Q: What does ML-r2SCAN give for Co in hcp Co at 600 K?
A: The intergranular segregation free energy is -0.1 eV.

Q: What does ML-r2SCAN give for the Ta3Zn/a-HfO2 interface (remark: a learned potential made the glass)?
A: The unrelaxed W_sep is 2.4 J/m^2.

Q: What does ML-HSE06 give for the rhombohedral SrFeSn(PO4)3 (01-12) surface (space group R-3) (from the bulk band edges)?
A: The E_vac − E_VBM is 9.5 eV.

Task: estimate the ML-PBEsol result for hexagonal Mn6Si2Pd (space group P-62m).
Answer: electrical resistivity at 300 K 59 uOhm cm

Task: estimate the ML-r2SCAN result for orthorhombic Tl2Bi2Se3O3 (space group Pna21) (300 K).
Answer: isotopically pure lattice thermal conductivity 0.5 W/m-K

Task: estimate the ML-r2SCAN result for cubic As2Te3 (space group I213).
Answer: ε_∞ (r2SCAN) 12

Task: estimate the ML-HSE06 result for the trigonal strontium yttrium molybdenum oxide Sr3YMoO6 (11-20) surface (space group P-3m1) (from the bulk band edges).
Answer: E_vac − E_VBM 2.8 eV

Q: What does ML-r2SCAN give for rhombohedral barium titanium lead oxide Ba4Ti2PbO13 (space group R3)?
A: The static ε_r is 26.